Learned estimates of DFT results for known or invented materials (not simulated directly)

formula & space group & functional & maximum spin moment within an atomic sphere [Bohr magnetons] \\
\hline
Rb2LiMnO4 & Pmn21 & ML-r²SCAN+U & 1.50 \\
Ir$_{12}$MoAl$_{3}$ & Pmmm & ML-r²SCAN & 0.38 \\
Sr$_{12}$FeCo$_{32}$Si$_{17}$ & R3m & ML-r²SCAN & 2.82 \\
Y$_{6}$MnAlZn$_{2}$In$_{6}$ & Pm-3 & ML-r²SCAN & 3.95 \\
ZrZnCr & Imma & ML-r²SCAN & 2.96 \\
CuSr$_{14}$ZnO$_{16}$ & P-1 & ML-r²SCAN+U & 0.75 \\
Ta4OsZn & P4/mcc & ML-r²SCAN & 0.21 \\
Ca$_{2}$CuLuO$_{5}$ & Ima2 & ML-r²SCAN & 0.74 \\
Ba$_{2}$Fe$_{2}$CAs$_{2}$ & C2/m & ML-r²SCAN & 2.38 \\
NaYNiTeO$_{6}$ & P2$_{1}$ & ML-r²SCAN+U & 1.71 \\
Ca2MnSbO6 & Cc & ML-r²SCAN+U & 3.37 \\
Ra2MnSi2O7 & P-421m & ML-r²SCAN+U & 4.15 \\
Sc$_{4}$Mn$_{8}$BSe$_{9}$O$_{4}$ & I4/mmm & ML-r²SCAN & 4.12 \\
Sc$_{2}$CoPdAu$_{4}$ & Amm2 & ML-r²SCAN & 1.79 \\
Sr$_{2}$MnIr$_{4}$Si$_{3}$ & P-4m2 & ML-r²SCAN & 3.66 \\
CrSeTe & P2$_{1}$ & ML-r²SCAN+rVV10 & 2.91 \\
Mg$_{15}$Ti$_{24}$Zn$_{5}$CoRu$_{3}$ & Immm & ML-r²SCAN & 1.19 \\
GdFe$_{2}$Al$_{10}$ & Cmcm & ML-r²SCAN & 7.08 \\
FeInCoAl & Pmmm & ML-r²SCAN & 2.26 \\
ScCo$_{4}$Bi & F-43m & ML-r²SCAN & 1.89 \\
InV$_{2}$Sb & P4$_{2}$/mmc & ML-r²SCAN & 1.92 \\
CePtGa$_{5}$ & P4/mmm & ML-r²SCAN & 0.85 \\
Cu2Te2O5Br2 & P-4 & ML-r²SCAN+U & 0.65 \\
Ni$_{8}$SiB$_{2}$ & C2/m & ML-r²SCAN & 0.32 \\